Properties predicted by machine learning for materials that may not exist (not calculations).

a PdSi/AlGaAs2(110) stack was studied in ML-r²SCAN with HSE06 band edges (remark: this method failed a lab check), where its n-type SBH equals 0.99 eV.
a Ga(010)/Li3PO4(010) stack was studied in ML-r²SCAN+rVV10 with HSE06 band edges, where its n-type SBH equals 4.71 eV.
The (110) surface of HgBeSe2 (I-42d) (from the bulk band edges) was studied in ML-r²SCAN, where its valence band maximum below the vacuum level equals 5.78 eV.
Within ML-r²SCAN, LiTaSe3 (C2, no. 5) is found to have a formation energy per atom of -1.04 eV per atom.
The (100) surface plane of Ba6Ti5O20(AsO4) (P-1, no. 2) was studied in an ML model of the study of adsorption in HSE06+D4 (starting from r²SCAN's structures), where its HSE06-D4 adsorption energy of H2O equals -1.07 eV.
single-layer PtSe2 on a Cu3Au(111) electrode was studied in ML-r²SCAN+rVV10 with HSE06 band edges (remark: this method failed a lab check), where its n-type SBH equals 0.87 eV.
Within ML-r²SCAN, Ti6CrIr3Rh5 (Cmcm) is found to have a B0 of 226 GPa.
Within ML-r²SCAN, the Pt2HfZn(112) surface (Cmcm, no. 63) is found to have a ΔE_O* (r2SCAN) of -1.08 eV.
Within ML-r²SCAN, the La2Se4O15(010) surface (P-1, no. 2) is found to have a valence band maximum below the vacuum level of 8.27 eV.
TiTaVIr (F-43m, no. 216) was studied in ML-r²SCAN, where its formation energy per atom equals -0.55 eV per atom.
Within ML-r²SCAN, the protactinium–germanium anti-site defect pair in PaGeTe (P4/nmm, no. 129) (charge: 0) is found to have a close anti-site pair energy of 3.27 eV.
Within ML-r²SCAN, the Sc2GaTe(0001) surface (P63/mmc, no. 194) is found to have a γ_surf of 0.82 J/m2.
(V,Nd)Ox-inserted amorphous SiO2/HfO2 (inserted cations: 75% V, 25% Nd) was studied in ML-r²SCAN (remark: a learned potential made the glass; this method failed a lab check; the HfO2 is largely crystalline), where its gate threshold voltage shift equals -0.287 V.
Within ML-r²SCAN+rVV10 with HSE06 band edges, Te at the Sb position (TeSb) in BiSbSe3 (Pnma, no. 62) (growth conditions giving the lowest defect formation energy) (remark: further charges may be stable) is found to have a formation energy (EF = Eg/2) of 0.33 eV.
the cubic CdTe(100)/tetragonal Bi2O2Te(101) interface, fit 3 was studied in ML-r²SCAN+rVV10 (remark: this method failed a lab check), where its interface separation energy equals 0.49 J/m2.
Within ML-r²SCAN, Ba2HfMg5S2O7 (P63mc, no. 186) is found to have a predicted energy gap of 3.53 eV.
the NaSbO3/SrSnO3 heterojunction, pseudomorphic on BiAl0.25Sc0.75O3(001) was studied in an ML model of a dielectric-dependent hybrid + SOC (remark: this method failed a lab check), where its conduction band offset ΔEc (positive if lower in NaSbO3) equals 1.40 eV.
Within ML-r²SCAN, a neutral Al vacancy defect (VAl) in Al6ZnInCuPt (P-6, no. 174) (Al-rich growth conditions) is found to have a formation energy E_f of 0.81 eV.
Within ML-r²SCAN+rVV10, MgAlNOF6 (Ima2, no. 46) is found to have an effective mass of electrons of 13.5 m₀.
Within ML-r²SCAN, Y2Rh3IrGa4 (P-4m2, no. 115) is found to have an intraband plasma frequency of 4.17 eV.
a trigonal MgO2H2(0001)/rhombohedral CsICl2(01-12) stack was studied in ML-r²SCAN+rVV10 with HSE06 band edges, where its valence band offset ΔEv (positive if lower in CsICl2) equals 0.91 eV.
the RbLiTiS3(11-1) surface (C2/c, no. 15) (from the bulk band edges) was studied in ML-r²SCAN, where its valence band maximum below the vacuum level equals 5.20 eV.
LaCoGa2 (Cmmm, no. 65) was studied in ML-r²SCAN, where its B0 equals 80 GPa.
K2PtSeS (Imm2, no. 44) was studied in ML-r²SCAN+rVV10, where its effective mass of electrons equals 0.68 m₀.